At the ML-r2SCAN+rVV10 level, Ba<sub>3</sub>InBi<sub>3</sub> (space group Cmce) shows a CBM effective mass of 0.47 m_0.

At the ML-r2SCAN level, a (103)-oriented surface of TaGa<sub>3</sub>Al<sub>2</sub> (space group P4/mmm) shows a DFT-r2SCAN adsorption energy of atomic oxygen of -1.60 eV.

According to ML-r2SCAN+rVV10, a (311)-oriented surface of Cs<sub>2</sub>VRhH<sub>6</sub> (space group Fm-3m) has an E<sub>surf</sub> of 0.48 J m⁻².

At the ML-r2SCAN+rVV10 level, a (11-1)-oriented surface of C<sub>9</sub>H<sub>16</sub>O (space group P1) shows an ionization potential of 5.28 eV.

According to ML-r2SCAN, the HfO<sub>2</sub>/CoSc interface (remark: a learned potential made the glass) has a work of adhesion W<sub>ad</sub> for rigid separation of 3.63 J m⁻².

According to ML-r2SCAN on a learned potential's paths, Si vacancy hopping in RaAg<sub>2</sub>SiS<sub>4</sub> (space group I222) (ion charge: 1, path: the easiest) has a migration energy ΔE<sub>m</sub> of 1.52 eV.

At the ML-r2SCAN+rVV10 with HSE06 band edges level, hexagonal CdSe (11-20) on a rhombohedral KDyS<sub>2</sub> (10-11) substrate (remark: 4f levels left out) shows a VBO (CdSe − KDyS<sub>2</sub>) of 0.28 eV.

According to ML-r2SCAN, platinum containing dissolved phosphorus at 600 kelvin has a grain-boundary segregation free energy ΔG<sub>seg</sub> of -1.43 eV.

According to ML-r2SCAN+rVV10, NaAl2TlIn8Se6S10 (space group P-1) has a ΔH<sub>f</sub> of -0.85 eV/atom.

According to ML-RPBE, the (20-21) surface of NaCaBi (space group P-62m) has an adsorption energy of atomic hydrogen at the GGA-RPBE level of 0.26 eV.

At the ML-r2SCAN level, amorphous silicon aluminum yttrium oxynitride (Si<sub>0.75</sub>Al<sub>0.15</sub>Y<sub>0.1</sub>O<sub>1.364</sub>N<sub>0.341</sub>) (remark: a learned potential made the glass) shows a formation energy per atom of -2.59 eV/atom.

According to ML-r2SCAN+rVV10, a (001)-oriented surface of Ca<sub>4</sub>LaAsS<sub>4</sub> (space group I4/m) has an E<sub>surf</sub> of 0.61 J m⁻².

At the ML-r2SCAN+rVV10 with HSE06 band edges level, 1L GeS contacted by Cd (0001) (remark: this method failed a lab check) shows an n-SBH of 0.75 eV.

At the ML-r2SCAN level, a (10-13)-oriented surface of Ta<sub>6</sub>V<sub>5</sub>RePt<sub>8</sub> (space group P6/mmm) shows an E<sub>surf</sub> of 2.63 J m⁻².

According to ML-r2SCAN, ordered Hf<sub>0.25</sub>Ti<sub>0.75</sub>S<sub>2</sub> (space group P2) has an electronic contribution to the dielectric constant from r2SCAN of 11.6.

According to ML-r2SCAN with HSE06 band edges, the Ta<sub>5</sub>Si<sub>3</sub>–CdSe (0001) interface (remark: this method failed a lab check) has an n-SBH of -0.44 eV.